ML-r²SCANh gives Sr₃MgNb₂O₉ (P3̄m1) a total (electronic + ionic) dielectric constant of 53.9.

ML-r²SCAN+rVV10 gives CuAu (101) on an Al-terminated Ti₃AlC₂ (0001) (312 MAX type) substrate (remark: this method failed a lab check) an interfacial cleavage energy of 2.99 J/m^2.